These calculated values have been blurred a little, so none is exact

approximate HSE06 run on HfSiO4, Pd(i)^0, zircon-type finished: hopping barrier for long-range diffusion (along [0 0 1]) = 0.07 eV
approximate HSE06 run on anatase TiO2 in I41/amd, complex of N at an O site and a H_i interstitial finished: Fermi-level-dependent binding energy at the conduction band's bottom = 0.74 eV
approximate HSE06 run on alpha-Al2O3 in R-3c, O vacancy adjacent to a single Ga atom replacing Al finished: energy gain upon Ga_Al(-1) + v_O(0) → Ga_Al–v_O(-1) = 2.12 eV
approximate r2SCAN run on β-Si3N4, +1 state of interstitial Br atoms finished: migration barrier (along [0 0 1]) = 0.1 eV
approximate HSE06 run on bixbyite In2O3 in Ia-3, Mo_In-N_O pair (remark: the host may rearrange around Mo_In–N_O(+7); Mo_In–N_O(+7) may not be converged) finished: binding energy associated with Mo_In(+3) + N_O(+4) → Mo_In–N_O(+7) = -4.19 eV
approximate HSE06 run on polar orthorhombic HfO2, single Mg atom replacing Hf next to Mg at a site normally held by Hf (remark: the host may rearrange around Mg_Hf–Mg_Hf(0); the host may rearrange around Mg_Hf(+1)) finished: Fermi-level-dependent binding energy at the host's own trapped hole's level = 0.53 eV
approximate HSE06 run on α-quartz SiO2, Hf_Si-V_Si pair (remark: the host may rearrange around Hf_Si–v_Si(-1); Hf_Si–v_Si can rearrange into a lower defect) finished: thermodynamic charge transition level (0/-1) from the valence band = 2.96 eV
approximate HSE06 run on β-Ga2O3, 1NN complex of Mg at a site normally held by Ga with Ge on the Ga sublattice finished: binding energy (positive if they attract) (Ge_Ga(+1) + Mg_Ga(-1) → Ge_Ga–Mg_Ga(0)) = 0.92 eV
approximate HSE06 run on MgO in Fm-3m, complex of substitutional B on the Mg site and Al occupying one Mg site at nearest-neighbour separation (remark: Al_Mg–B_Mg(-3) can rearrange into a lower defect; Al_Mg–B_Mg(-3) has rearranged away from the named sites; the host may rearrange around Al_Mg–B_Mg(-3); some electrons of Al_Mg–B_Mg(-3) may be the host's own; Al_Mg–B_Mg can rearrange into a lower defect; some electrons of B_Mg(-2) may be the host's own) finished: binding energy (positive if they attract) (Al_Mg(+1) + B_Mg(-2) + 2 e⁻ → Al_Mg–B_Mg(-3)) = 2.25 eV
approximate HSE06 run on zinc-blende ZnS, Ca on interstitial sites in the +2 charge state finished: kinetic barrier to long-range diffusion (in all three dimensions) = 0.53 eV
approximate HSE06 run on HfZrO4 in Pc, C_O substitution, an ordered alloy finished: transition level above valence band (+2/-2) = 2.9 eV
approximate HSE06 run on α-GaN, Sn_Ga-F_i complex finished: +1/0 transition level relative to the CBM (downward) = 3.28 eV
approximate HSE06 run on wurtzite AlN, Ca on Al's site next to Ge on Al's site finished: (+2/+1) level measured from the valence band maximum = 0.52 eV
approximate HSE06 run on monoclinic ZrO2 in P21/c, nearest-neighbour configuration of an empty Zr lattice site and the Ge-on-Zr substitution (remark: the host may rearrange around Ge_Zr–v_Zr(0); the host may rearrange around Ge_Zr–v_Zr(-2)) finished: location of ε(0/-2) above the valence band edge = 1.5 eV
approximate HSE06 run on C, vacancy-assisted B on C sites (with V_C) in charge state -2, diamond-cubic, unpaired electrons: 1 finished: activation energy for migration (in all three dimensions) = 3.87 eV
approximate HSE06 run on silicon, S on Si's site next to Sn on Si's site finished: energy of the +1/0 transition below the conduction band bottom = 0.06 eV